ML-DFT-r2SCAN gives Cu2BSe3 in Cc, No. 9 a smallest principal plasma frequency of 2.11 eV. ML-DFT-r2SCAN predicts that Sc5Si3N in P63/mcm, No. 193 has a smallest principal plasma frequency of 1.23 eV. ML-DFT-r2SCAN gives Mg2Ir5P2As in P4/mbm, No. 127 a smallest principal plasma frequency of 2.67 eV. ML-DFT-r2SCAN predicts that SrRh2Ge4 in P63/mmc, No. 194 has a smallest principal plasma frequency of 3.21 eV. ML-DFT-r2SCAN predicts that LaMo3Zn2 in P4/mmm, No. 123 has a smallest principal plasma frequency of 2.41 eV. ML-r2SCAN+rVV10 predicts that Rb2Au2N3 in P3, No. 143 has a smallest principal plasma frequency of 0.24 eV. ML-DFT-r2SCAN gives MoIrAl2 in P4/mmm, No. 123 a smallest principal plasma frequency of 4.76 eV. ML-DFT-r2SCAN predicts that YbRu2Sb10 in Cmcm, No. 63 has a smallest principal plasma frequency of 1.24 eV. ML-DFT-r2SCAN predicts that Ca2PdZn in P21/m, No. 11 has a smallest principal plasma frequency of 3.56 eV. ML-DFT-r2SCAN predicts that Y2Al10In2Fe3Ag in R3m has a smallest principal plasma frequency of 1.66 eV. ML-DFT-r2SCAN predicts that Sr2Au4InAl3 in P-4m2, No. 115 has a smallest principal plasma frequency of 3.41 eV. ML-DFT-r2SCAN predicts that NiPd2 in Cmcm has a smallest principal plasma frequency of 4.98 eV.